ML estimates for known or invented materials.

Within ML-r2SCAN meta-GGA, rhabdophane-type SmPO4 in P6422 is found to have an incompressibility of 117 GPa. Nd3Cu4Ga4 in Immm was studied in ML-r2SCAN meta-GGA, where its incompressibility equals 85 GPa. Within ML-r²SCAN+rVV10, LaBaSi in P3m1 is found to have an incompressibility of 21.3 GPa. MnCu3NiPt in P-3m1 was studied in ML-r2SCAN meta-GGA, where its incompressibility equals 175 GPa. Within ML-r2SCAN meta-GGA, ZnMnSeS in R3m is found to have an incompressibility of 63 GPa. La3UO7 in P-4m2 was studied in ML-r²SCAN+U, where its incompressibility equals 130 GPa. Ni3Ge2 in Cmcm was studied in ML-DFT (PBEsol), where its incompressibility equals 183 GPa. Ta2Ti3MnHN2 in P1 was studied in ML-r2SCAN meta-GGA, where its incompressibility equals 206 GPa.